Machine-learning estimates, not calculations

1. pyrochlore bismuth iridate (100) deposited on cubic Ta3Al2C (100): surrogate r²SCAN+rVV10 work of separation 4.97 J/m²
2. cubic potassium chloride (100) deposited on rock-salt lithium hydride (100): surrogate r²SCAN+rVV10 work of separation 0.18 J/m²
3. hexagonal titanium (0001) deposited on tetragonal dinickel boride (101): surrogate r²SCAN+rVV10 work of separation 5.32 J/m²
4. hexagonal NbAu2 (11-20) deposited on tetragonal copper aluminum disulfide (101): surrogate r²SCAN+rVV10 (remark: this method failed a lab check: work of separation) work of separation 1.59 J/m²
5. cubic scandium monoselenide (100) deposited on trigonal AgScSe2 (10-12): surrogate r²SCAN+rVV10 (remark: this method failed a lab check: work of separation) work of separation 0.86 J/m²
6. P63/mmc NbSe2(0001) on P63/mcm Hf5Si3(0001): surrogate r²SCAN+rVV10 work of separation 2.41 J/m²
7. P-31m SrSb2O6(11-20) on C2/c CaAl4O7(100): surrogate r²SCAN+rVV10 work of separation 1.98 J/m²
8. cubic YPd3 (111) deposited on silica (101) [P41212]: surrogate r²SCAN+rVV10 (remark: this method failed a lab check: work of separation) work of separation 2.55 J/m²
9. hexagonal Pt2Si3 (0001) deposited on trigonal Ho2O2Se (0001): surrogate r²SCAN+rVV10 (remark: this method failed a lab check: work of separation) work of separation 2.46 J/m²
10. B27-TiB (101) deposited on tetragonal yttrium phosphate (110): surrogate r²SCAN+rVV10 (remark: this method failed a lab check: work of separation) work of separation 1.59 J/m²
11. I4/mcm Cr5B3(001) on R-3c NdAlO3(01-12): surrogate r²SCAN+rVV10 (remark: this method failed a lab check: work of separation) work of separation 2.48 J/m²
12. body-centered tetragonal indium (101) deposited on cubic lead titanate (100): surrogate r²SCAN+rVV10 (remark: this method failed a lab check: work of separation) work of separation 0.66 J/m²
13. hexagonal carbon (0001) deposited on tetragonal potassium tetrafluoroaluminate (001): surrogate r²SCAN+rVV10 (remark: this method failed a lab check: work of separation) work of separation 0.16 J/m²
14. tetragonal barium orthostannate (001) deposited on cubic indium antimonide (100): surrogate r²SCAN+rVV10 work of separation 0.55 J/m²
15. fcc copper (111) deposited on PbFCl-type barium hydride chloride (101): surrogate r²SCAN+rVV10 (remark: this method failed a lab check: work of separation) work of separation 0.77 J/m²
16. TiN(001) on KMgF3(110) (cubic perovskite structure): surrogate r²SCAN+rVV10 (remark: this method failed a lab check: a work of adhesion's change between two substrates) work of separation 0.69 J/m²
17. hexagonal Sc5Ge3 (10-10) deposited on tetragonal Zr3Te (110): surrogate r²SCAN+rVV10 work of separation 3.22 J/m²
18. monoclinic HZO (001) [ferroelectric hafnia (100)] deposited on silica (001) [P41212]: surrogate r²SCAN+rVV10 work of separation 3.18 J/m²
19. Immm Na2PtO2(001) on Fm-3m SnTe(110): surrogate r²SCAN+rVV10 work of separation 0.49 J/m²
20. Pm-3m LaPd3(110) on P-3m1 Ag2F(01-11): surrogate r²SCAN+rVV10 work of separation 2.29 J/m²
21. Pm-3m ZrRu(111) on I4/mmm NbPd3(101): surrogate r²SCAN+rVV10 work of separation 5.08 J/m²
22. P42/mnm CrO2(100) on Fm-3m Pt(100): surrogate r²SCAN+rVV10 work of separation 1.76 J/m²
23. P4/mmm MnAl(001) on P63/mmc Hf(10-11): surrogate r²SCAN+rVV10 work of separation 4.04 J/m²
24. β-Ta2N (10-10) deposited on β-W (100): surrogate r²SCAN+rVV10 work of separation 6.05 J/m²